Estimated by a model fitted to DFT

We ran surrogate HSE06 on interstitial Ru (Ru_i) diffusion in cubic Al1 As1 in F-43m, cubic (zinc-blende, q=0) and found that its migration barrier is 1.05 eV.
We ran estimated HSE06 on the C-Cu pair (C_Si–Cu_Hf) in zircon-type HfSiO4 and found that its binding energy Eb ((C_Si-Cu_Hf)⁰ from C_Si⁺ + Cu_Hf⁻, positive means attraction) is 1.37 eV.
When the Cu-F pair (Cu_i–F_i) in alpha-Al2O3 is calculated with surrogate HSE06, the binding energy Eb ((Cu_i-F_i)⁺ from Cu_i²⁺ + F_i⁻, positive means attraction) is 1.3 eV.
We ran surrogate HSE06 on the W-H pair (W_Ca–H_i) in fluorite CaF2 and found that its binding energy Eb ((W_Ca-H_i)⁺ from W_Ca⁺ + H_i⁰, positive means attraction) is 2.55 eV.
When interstitial Ti (Ti_i) diffusion in cubic As1 B1 in F-43m, cubic (zinc-blende, q=+2) is calculated with surrogate HSE06, the migration barrier is 2.68 eV.
When the B-Cr pair (B_Si–Cr_Si) in 4H-SiC in P63mc, hexagonal is calculated with ML-estimated HSE06, the binding energy Eb ((B_Si-Cr_Si)²⁻ from B_Si⁻ + Cr_Si⁻, positive means attraction) is -0.32 eV.
We ran ML-HSE06 on Ca on Y's site next to Cd on Y's site in cubic Y2O3 in Ia-3 (remark: shallow levels aren't counted) and found that its E(-/2-) - E_VBM is 1.36 eV.
We ran surrogate HSE06 on C incorporated on the O sublattice complexed with vanadium at an interstitial site in α-quartz SiO2 in P3221, trigonal (remark: shallow levels aren't counted) and found that its E(2+/+) - E_VBM is 1.54 eV.